Crystal  Theory  Remark  Electron barrier [eV]
orthorhombic PtGe2(110)/cubic SiGe(110) interface  ML-r2SCAN+rVV10 with HSE06 band edges  this method failed a lab check  0.93
tetragonal Ni3P(110)/orthorhombic BaCu2Se2(100) interface  ML-r2SCAN+rVV10 with HSE06 band edges  this method failed a lab check  1.04
Pm-3m YMg(111) on Pnma YAlO3(110), fit 3  ML-r2SCAN+rVV10 with HSE06 band edges  this method failed a lab check  2.44
α-Ta(100)/tetragonal Ag2BaGeS4(001) interface  ML-r2SCAN+rVV10 with HSE06 band edges  this method failed a lab check  0.83
tetragonal Hf5Te4(110)/cubic AlP(110) interface  ML-r2SCAN+rVV10 with HSE06 band edges  this method failed a lab check  0.64
orthorhombic IrSi(010)/hexagonal perovskite Ba5Nb4O15(0001) interface  ML-r2SCAN+rVV10 with HSE06 band edges  this method failed a lab check  0.50
fcc Pd(110)/anti-Ruddlesden–Popper Ca4Bi2O(001) interface  ML-r2SCAN+rVV10 with HSE06 band edges  this method failed a lab check  0.85
cubic SrHg(110)/orthorhombic SiS2(010) interface  ML-r2SCAN+rVV10 with HSE06 band edges  this method failed a lab check  0.48